Estimates for ideal, clean interfaces

Calculations on the ZrPtGe(100)/Ag(110) interface with ML-r2SCAN+rVV10 yield a work of separation of 2.61 J/m².
With ML-r2SCAN+rVV10, we obtain for the monoclinic MoO$_{2}$(10-1)/Mo$_{2}$B(101) interface a work of separation of 2.93 J/m².
With ML-r2SCAN+rVV10, we obtain for Cu3Au(111) on GeO2(101) (rutile structure) (remark: this method failed a lab check: a work of adhesion's change between two substrates) a work of separation of 1.36 J/m².
With ML-r2SCAN+rVV10, we obtain for the BiSe$_{2}$(100)/AgLaOS(001) interface a work of separation of 0.99 J/m².
With ML-r2SCAN+rVV10, we obtain for the LuPd(110)/CaF$_{2}$(110) interface (remark: this method failed a lab check: work of separation) a work of separation of 1.07 J/m².
With ML-r2SCAN+rVV10, we obtain for P63/mmc AlTi4N3(0001) on P6222 TaGe2(0001) a work of separation of 5.46 J/m².
Calculations on Sc(0001)/wurtzite-type ZnO(10−10) with ML-r2SCAN+rVV10 (remark: this method failed a lab check: a work of adhesion's change between two substrates) yield a work of separation of 2.68 J/m².
With ML-r2SCAN+rVV10, we obtain for the OsP$_{2}$(101)/CaHBr(001) interface a work of separation of 0.24 J/m².
Calculations on I41md TaAs(001) on Pm-3n V3Sb(111) with ML-r2SCAN+rVV10 yield a work of separation of 3.76 J/m².
Calculations on the rhombohedral Ga$_{2}$O$_{3}$(0001)/SrCl$_{2}$(111) interface with ML-r2SCAN+rVV10 yield a work of separation of 0.85 J/m².
Calculations on the Ta$_{2}$AlC(0001)/CuAl$_{2}$(110) interface with ML-r2SCAN+rVV10 yield a work of separation of 4.11 J/m².
Calculations on Fm-3m Ir(111) on P4/nmm PrOBr(001) with ML-r2SCAN+rVV10 (remark: this method failed a lab check: work of separation) yield a work of separation of 0.51 J/m².